Estimates from a network trained on simulations for materials that may not exist (not simulated directly).

When Zn3Rh4Bi in R-3m is calculated with ML-DFT (r2SCAN), the interband ε2 (1.5 eV) is 25.8.
When triclinic Ba3Sr21Sc8Se32 in P1 is calculated with ML-r2SCAN+rVV10, the interband ε2 (1.5 eV) is 1.30.
We ran ML-DFT (r2SCAN) on hexagonal Sr2Au3Mo6 in P-62m and found that its interband ε2 (1.5 eV) is 26.9.
We ran ML-DFT (r2SCAN) on Nb3V3Zn8W6 in R-3m and found that its interband ε2 (1.5 eV) is 35.8.
We ran ML-DFT (r2SCAN) on orthorhombic Ba4Ni6As3Pd3Ru6 in Pmmm and found that its interband ε2 (1.5 eV) is 26.6.
When tetragonal Ba2Ni7Ge in P-4m2 is calculated with ML-DFT (r2SCAN), the interband ε2 (1.5 eV) is 22.7.
We ran ML-DFT (r2SCAN) on CuAgAl in I23 and found that its interband ε2 (1.5 eV) is 37.6.
When La2AgSb3Pt2S2 in P-4m2 is calculated with ML-DFT (r2SCAN), the interband ε2 (1.5 eV) is 12.3.
When hexagonal Mg3Ag5Rh in P6_3/mcm is calculated with ML-DFT (r2SCAN), the interband ε2 (1.5 eV) is 18.4.
When Ba5Sn4 in C2/m is calculated with ML-DFT (r2SCAN), the interband ε2 (1.5 eV) is 13.7.
When tetragonal CaHfPt2 in P-4m2 is calculated with ML-DFT (r2SCAN), the interband ε2 (1.5 eV) is 16.8.
We ran ML-DFT (r2SCAN) on orthorhombic CaNiSiIr in Pmma and found that its interband ε2 (1.5 eV) is 24.0.